ML estimates for possibly hypothetical materials (not simulated directly):

Ag₂MgHfO₄ (C2/m) / ML-r²SCAN / cohesion energy: 5.36 eV/atom
Cs₄PtSe (I4̄) / ML-r²SCAN shifted to the HSE06 gap / refractive index in the long-wavelength limit: 2.13
TiCr₃Zn₄ (R3̄m) / ML-r²SCAN / elastic stiffness C13: 37 GPa
Sr₅Zr₂Zn₄Au (Immm) / ML-r²SCAN / interband ε2 at 2 eV: 14.5